According to ML-r²SCAN, RhGa on InGaAs2(001) has an interface energy of 0.97 J/m².
According to an ML model of the study of adsorption in HSE06+D4 (starting from r2SCAN's structures), the (011̄8) facet of Cu₄C₃P in R3̄m has an adsorption energy of H by HSE06+D4 of -0.67 eV.